Estimates, from a fitted model

# ML-estimated melting point [K]; ML-estimated Debye temperature [K]; ML-estimated total thermal conductivity [W/(m K)]; ML-estimated energy of formation [eV atom⁻¹]; ML-estimated compression modulus [GPa]
Pt3CeGe | 1600, 210, 6.9, -0.97, 128
Mg2SO5 | 1400, 560, 3.92, -2.49, 73
InSr (Cmcm) | 1100, 190, 13.9, -0.49, 29.0
Pt2NaF5 | 910, 220, 2.72, -1.62, 54
TaNaS3 | 1200, 240, 1.13, -1.17, 43.3
PtAl6 | 1200, 410, 29.6, -0.42, 112
PdBr4 | 420, 130, 1.69, -0.26, 14.6
SrP2Bi2 | 950, 170, 4.18, -0.50, 39.7
YbPb2 | 1100, 140, 19.0, -0.51, 44.6
Ta5Rb3O14 | 1900, 350, 2.13, -2.95, 124
Cu2Cd | 1000, 260, 179, -0.03, 107
Ru8Sn9Sm26 | 1300, 200, 1.18, -0.61, 61
Ir3Fe | 2100, 370, 34.7, -0.07, 290
Li0.12Ag0.88InSe2 | 1100, 170, 0.75, -0.51, 43.7
Cu6ZnNb | 1300, 350, 33.8, -0.05, 146
Rb3Al0.25Ga0.75F6 | 1100, 260, 0.99, -3.16, 35.9